Surrogate-model predictions

surrogate HSE predicts that the complex formed by a Ni interstitial and a substitutional Zn impurity at the Zr site (Ni_i–Zn_Zr) in baddeleyite (ZrO2) has a binding energy of the complex (energy cost of separating the pair) for Zn_Zr^{×} + Ni_i^{•••} ⇌ (Zn_Zr-Ni_i)^{•••} of 1.07 eV.

surrogate HSE gives the complex formed by a Cr interstitial and a substitutional C impurity at the O site (Cr_i–C_O) in alpha-quartz SiO2 (P3221, No. 154) a binding energy of the complex (energy cost of separating the pair) for C_O^{×} + Cr_i^{••} ⇌ (C_O-Cr_i)^{••} of 2.04 eV.

ML-predicted HSE predicts that the complex formed by interstitial Ga and a substitutional Mg impurity at the Ga site (Ga_i–Mg_Ga) in monoclinic Ga2O3 has a binding energy of the complex (energy cost of separating the pair) for EF = Ev + Eg/2 of 2 eV.

ML-HSE predicts that the complex formed by a substitutional In impurity at the Ga site and an As-on-Ga antisite defect (InGa–AsGa) in zinc-blende GaAs (F-43m, No. 216) has a binding energy of the complex (energy cost of separating the pair) for As_Ga^{•} + In_Ga^{×} ⇌ (As_Ga-In_Ga)^{•} of 0.03 eV.

ML-HSE gives the complex formed by a substitutional Sr impurity at the In site and a substitutional Ge impurity at the In site (SrIn–GeIn) in cubic In2O3 (remark: shallow levels aren't counted) a charge-state transition level (1+/0) under the CBM of 2.1 eV.

ML-estimated HSE gives the complex formed by a substitutional As impurity at the Si site and a substitutional Ag impurity at the Si site (AsSi–AgSi) in 4H-SiC (remark: shallow levels aren't counted) a charge-state transition level (0/1-) referenced to the VBM of 1.29 eV.

ML-r²SCAN predicts that As hopping between interstitial positions in tetragonal SrTiO3 (charge state -1) has a migration barrier of 1.09 eV.

ML-HSE gives the complex formed by a substitutional Na impurity at the Ga site and a substitutional Be impurity at the Ga site (NaGa–BeGa) in wurtzite GaN (P63mc, No. 186) (remark: shallow levels aren't counted) a charge-state transition level (1-/2-) referenced to the VBM of 1.14 eV.

ML-predicted HSE gives C on Cd's site next to Ca on Cd's site in zinc-blende CdTe (F-43m) (remark: shallow levels aren't counted) a charge-state transition level (2+/0) referenced to the VBM of 0.89 eV.

ML-estimated HSE predicts that the complex formed by interstitial Zn and a Ga vacancy (Zn_i–V_Ga) in InGaZnO4 (P2/m, No. 10) (an ordered alloy) has a binding energy of the complex (energy cost of separating the pair) for V_Ga^{×} + Zn_i^{••} ⇌ (V_Ga-Zn_i)^{••} of 2.22 eV.

ML-predicted HSE gives C on O's site next to Cu on Zn's site in wurtzite ZnO (P63mc) (remark: shallow levels aren't counted) a charge-state transition level (0/1-) referenced to the VBM of 1.94 eV.

ML-predicted HSE predicts that the complex formed by a substitutional N impurity at the O site and a substitutional N impurity at the O site (NO–NO) in m-HfO2 (remark: shallow levels aren't counted) has a charge-state transition level (3+/2+) referenced to the VBM of 2.03 eV.

ML-estimated HSE gives Cd hopping between interstitial positions in bixbyite Sc2O3 (charge state +2) a migration barrier of 1.3 eV.

ML-predicted HSE gives the complex formed by a substitutional Sr impurity at the Mo site and a substitutional Sr impurity at the Mo site (SrMo–SrMo) in 2H-MoS2 (P63/mmc, No. 194) a binding energy of the complex (energy cost of separating the pair) for Sr_Mo′′ + Sr_Mo′ ⇌ (Sr_Mo-Sr_Mo)′′′ of 0.12 eV.

ML-estimated HSE gives the complex formed by a C interstitial and substitutional Ag (C_i–Ag_Si) in diamond cubic Si (remark: shallow levels aren't counted) a charge-state transition level (0/1-) referenced to the VBM of 0.63 eV.

ML-HSE predicts that the complex formed by a Cu interstitial and a substitutional W impurity at the Ge site (Cu_i–W_Ge) in tetragonal GeO2 has a binding energy of the complex (energy cost of separating the pair) for neutral defects of 0.89 eV.

ML-estimated HSE gives the complex formed by an O vacancy and a substitutional Ge impurity at the Hf site (VO–GeHf) in ordered Hf0.5Zr0.5O2 (Pc, No. 7) (an ordered alloy) a binding energy of the complex (energy cost of separating the pair) for neutral defects of 1.64 eV.

ML-estimated HSE gives the complex formed by a N interstitial and a Co interstitial (N_i–Co_i) in zinc-blende Si0.5Ge0.5 (an ordered alloy) a binding energy of the complex (energy cost of separating the pair) for p-type limit, EF = Ev of 0.43 eV.

ML-predicted HSE gives the complex formed by a Li interstitial and a substitutional S impurity at the N site (Li_i–S_N) in wurtzite AlN (P63mc, No. 186) a binding energy of the complex (energy cost of separating the pair) for neutral defects of 1.13 eV.

ML-estimated HSE predicts that Fe on Hf's site next to Sn on Hf's site in HfSiO4 (I41/amd) has a binding energy of the complex (energy cost of separating the pair) for Fe_Hf^{×} + Sn_Hf^{×} ⇌ (Fe_Hf-Sn_Hf)^{×} of -0.03 eV.

ML-predicted HSE predicts that the complex formed by a substitutional Hf impurity at the Si site and a substitutional F impurity at the O site (HfSi–FO) in sinoite (Si2N2O) (remark: shallow levels aren't counted) has a charge-state transition level (1-/3-) referenced to the VBM of 6.28 eV.

ML-predicted HSE gives the complex formed by a F interstitial and a substitutional Re impurity at the Al site (F_i–Re_Al) in theta-Al2O3 (remark: shallow levels aren't counted) a charge-state transition level (1-/2-) referenced to the VBM of 6.13 eV.

ML-predicted r²SCAN predicts that vacancy-assisted diffusion of substitutional Ge on Zn sites in zinc-blende ZnSe (charge state -2) has a migration barrier of 1.6 eV.

estimated HSE predicts that Hf on Si's site next to S on N's site in β-Si3N4 (P63/m) has a binding energy of the complex (energy cost of separating the pair) for neutral defects of 0.91 eV.

ML-r²SCAN gives vacancy-assisted diffusion of substitutional vanadium on Ag sites in fcc Ag a migration barrier of 0.59 eV.

ML-predicted HSE predicts that the complex formed by a Co interstitial and a substitutional P impurity at the Be site (Co_i–P_Be) in alpha-BeO has a binding energy of the complex (energy cost of separating the pair) for P_Be′ + Co_i^{•} ⇌ (P_Be-Co_i)^{×} of 2.49 eV.

ML-predicted HSE gives the complex formed by a K interstitial and a H interstitial (K_i–H_i) in c-BN (remark: shallow levels aren't counted) a charge-state transition level (2+/0) under the CBM of 2.65 eV.

ML-estimated r²SCAN gives vacancy-assisted diffusion of substitutional Ag on Al sites in zinc-blende AlAs (charge state -5) a migration barrier of 1.78 eV.

surrogate HSE gives Be on Al's site next to interstitial H in rhombohedral LaAlO3 (R-3c) (remark: shallow levels aren't counted) a charge-state transition level (2+/1+) referenced to the VBM of 0.4 eV.

ML-r²SCAN gives Pt hopping between interstitial positions in rock-salt MgO (charge state +1) a migration barrier of 0.63 eV.

ML-HSE gives F on As's site next to interstitial Na in CuAu-I ordered InGaAs2 (P-4m2) (an ordered alloy) a binding energy of the complex (energy cost of separating the pair) for F_As^{×} + Na_i^{•} ⇌ (F_As-Na_i)^{•} of 0.49 eV.

ML-r²SCAN gives C migration by the vacancy mechanism in W (Im-3m) (bcc, on W's site, paired with a vacancy of W) a migration barrier of 1.98 eV.